Estimated by a model fitted to DFT

Formula	Symmetry	System	Method	Remark	Result
diamond	-	K_C substitutional defect and substitutional Ge on the C site side by side	estimated HSE06	shallow levels aren't counted	+1/0 ionization level above the VBM 1.63 eV
monoclinic ZrO2	-	W on Zr's site next to interstitial H	ML-HSE06	shallow levels aren't counted	transition level above valence band (-2/-3) 5.14 eV
CuAu-I ordered InGaAs2	P-4m2	N at an interstitial site in the first coordination shell of substitutional Si on the Ga site, an ordered alloy	ML-estimated HSE06	shallow levels aren't counted	+1/0 charge-state transition energy above the VBM 0.02 eV
bixbyite Y2O3	-	S on the O site next to an extra, interstitial Cl atom	ML-predicted HSE06	shallow levels aren't counted	(+1/0) level measured from the valence band maximum 2.57 eV
zinc-blende ZnS	-	Re on the Zn site next to a Zn vacancy	estimated HSE06	shallow levels aren't counted	thermodynamic +2/+1 level above the valence band 0.28 eV
α-quartz SiO2	-	fluorine replacing an oxygen atom paired with substitutional zinc on the silicon sublattice	ML-HSE06	shallow levels aren't counted	thermodynamic -1/-3 level above the valence band 7.64 eV
bixbyite In2O3	Ia-3	Si atom occupying an In site paired with a Co atom at an interstitial site	ML-HSE06	shallow levels aren't counted	+4/+3 charge-state transition energy above the VBM 0.62 eV
4H-SiC	-	In on C's site next to N on C's site	ML-estimated HSE06	shallow levels aren't counted	+1/0 charge-state transition energy above the VBM 1.15 eV